Surrogate-model predictions

| Formula | System | Method | Binding energy (positive if they attract) (Ba_Hf(-2) + O_i(0) → Ba_Hf–O_i(-2)) [eV] |
|---|---|---|---|
| monoclinic hafnia | (Oᵢ–Ba_Hf) defect complex | estimated HSE06 hybrid DFT | 0.97 |